Within ML-DFT (r2SCAN), CdCu2O4 in I41/a, tetragonal (at T = 300 K) is found to have a monoisotopic lattice thermal conductivity of 9 W/m·K. Within ML-DFT (r2SCAN), Ca3Zn3Si4Pb2O18 in P-4m2, tetragonal (temperature: 300) is found to have a κL (avg., isotopically pure, 300 K, r2SCAN-BTE) of 2.2 W/m·K. Within ML-r²SCAN+U, Pb3MnO8B2 in P1, triclinic (at T = 300 K) is found to have a monoisotopic lattice thermal conductivity of 1.5 W/m·K. Within ML-r²SCAN+rVV10, Be4MgSrAs4 in P-3m1, trigonal (temperature: 300) is found to have a κL (avg., isotopically pure, 300 K, r2SCAN-BTE) of 9 W/m·K. Within ML-DFT (r2SCAN), TiHfBa2N4 in P4mm, tetragonal (at T = 300 K) is found to have a monoisotopic lattice thermal conductivity of 7 W/m·K. Within ML-DFT (r2SCAN), W7AlLiSi13N28 in R3, rhombohedral (temperature: 300) is found to have a κL (avg., isotopically pure, 300 K, r2SCAN-BTE) of 99 W/m·K. Within ML-DFT (r2SCAN), IrScSrN6 in P-31c, trigonal (at T = 300 K) is found to have a monoisotopic lattice thermal conductivity of 5 W/m·K. Within ML-r²SCAN+U, V2Ge3O8 in P63mc, hexagonal (at T = 300 K) is found to have a monoisotopic lattice thermal conductivity of 11 W/m·K. Cs2Ni3Te4 in I-4m2 was studied in ML-r²SCAN+rVV10, where its κL (avg., isotopically pure, 300 K, r2SCAN-BTE) equals 1.0 W/m·K. Within ML-r²SCAN+rVV10, YO(BrO3) in Pcca (at 300 K) is found to have a monoisotopic lattice thermal conductivity of 3.2 W/m·K. Within ML-DFT (r2SCAN), ZnHf3O4F6 in Fm-3m (at 300 K) is found to have a monoisotopic lattice thermal conductivity of 4 W/m·K. BiY3O6 in P1, triclinic was studied in ML-DFT (r2SCAN), where its κL (avg., isotopically pure, 300 K, r2SCAN-BTE) equals 3.0 W/m·K.